Values estimated by a neural network for possibly hypothetical materials.

Q: What does an ML model of the study of a defect (r2SCAN, against HSE06's band edges) give for interstitial H in Y2TiO5 (Pnma) (remark: further charges may be stable)?
A: The ΔE_f of the defect at midgap under optimal growth conditions for its formation is 0.64 eV.

Q: What does ML-r2SCAN with HSE06 band edges give for interstitial H in SrCa4P8 (C2/m) (in the growth that favours it most) (remark: further charges may be stable)?
A: The defect formation energy E^f for a mid-gap Fermi level is 1.15 eV.

Task: estimate the ML-r2SCAN with HSE06 band edges result for aluminum incorporated on the scandium sublattice (AlSc) in scandium sesquisulfide (#70) (under the most favorable growth conditions for the defect) (remark: further charges may be stable).
Answer: defect formation energy E^f for a mid-gap Fermi level 0.41 eV

Task: estimate the ML-r2SCAN+rVV10 with HSE06 band edges result for an oxygen-site vacancy (VO) in NaSr₃TaO₆ (#167) (under the most favorable growth conditions for the defect) (remark: further charges may be stable).
Answer: defect formation energy E^f for a mid-gap Fermi level -0.11 eV

Q: What does ML-r2SCAN+rVV10 with HSE06 band edges give for Sb on Ge's site in GeAs4S7 (P21/m) (in the growth that favours it most) (remark: further charges may be stable)?
A: The defect formation energy E^f for a mid-gap Fermi level is 0.22 eV.

Q: What does ML-r2SCAN with HSE06 band edges give for C on O's site in V2O5 (Cc) (in the growth that favours it most) (remark: further charges may be stable)?
A: The defect formation energy E^f for a mid-gap Fermi level is 2.07 eV.

Q: What does an ML model of the study of a defect (r2SCAN, against HSE06's band edges) give for nitrogen incorporated on the selenium sublattice (NSe) in CaZnSe₂ (#156) (remark: further charges may be stable)?
A: The ΔE_f of the defect at midgap under optimal growth conditions for its formation is 1.94 eV.

Task: estimate the ML-r2SCAN with HSE06 band edges result for Tm on Cu's site in SrCaCu4WO7 (P-1) (in the growth that favours it most) (remark: further charges may be stable).
Answer: defect formation energy E^f for a mid-gap Fermi level 3.61 eV